Estimates for ideal, clean interfaces

FeB-structured ZrSi(210)–TiN(001) interface by surrogate r2SCAN+rVV10 (remark: this method has passed no lab check, and failed one on pairs that react) => work of separation W$_{sep}$ 1.72 J/m2
Pm$\bar{3}$m CsAu(110) on a Fm$\bar{3}$m PbSe(110) substrate by surrogate r2SCAN+rVV10 => work of separation W$_{sep}$ 0.73 J/m2
P-3m1 Sb2Te(0001) on C2/m AlNbO4(20-1) by surrogate r2SCAN+rVV10 (remark: this method failed a lab check: work of separation) => work of separation W$_{sep}$ 0.24 J/m2
Im$\bar{3}$m Mo(100) on a F$\bar{4}$3m YNiBi(110) substrate by surrogate r2SCAN+rVV10 (remark: this method failed a lab check: work of separation) => work of separation W$_{sep}$ 2.82 J/m2
Pmmn TaNi3(100) on Ccce AuSn4(001) by surrogate r2SCAN+rVV10 => work of separation W$_{sep}$ 2.58 J/m2
P$\bar{6}$m2 NbN(10$\bar{1}$0) on a Pnnm NiSb$_{2}$(101) substrate by surrogate r2SCAN+rVV10 => work of separation W$_{sep}$ 0.89 J/m2
I4/m Zr$_{5}$Te$_{4}$(110) on a Pm$\bar{3}$m ErMg(100) substrate by surrogate r2SCAN+rVV10 => work of separation W$_{sep}$ 1.7 J/m2
Pnnm CuSe$_{2}$(010) on an I4/mcm Fe$_{2}$B(001) substrate by surrogate r2SCAN+rVV10 => work of separation W$_{sep}$ 2.6 J/m2
Pnma NiSi(001) on I4/mmm Sr4P2O(001) by surrogate r2SCAN+rVV10 (remark: this method failed a lab check: work of separation) => work of separation W$_{sep}$ 1.46 J/m2
P4$_{2}$/m La$_{2}$Pd$_{2}$O$_{5}$(100) on a Pnma Sr$_{2}$Sn(100) substrate by surrogate r2SCAN+rVV10 => work of separation W$_{sep}$ 1.19 J/m2
P4/mmm TaRu(101) on an Im$\bar{3}$m Nb(110) substrate by surrogate r2SCAN+rVV10 => work of separation W$_{sep}$ 4.66 J/m2
Fm$\bar{3}$m Rb$_{2}$S(110) on a P6$_{3}$mc ZnO(10$\bar{1}$0) substrate by surrogate r2SCAN+rVV10 => work of separation W$_{sep}$ 1.1 J/m2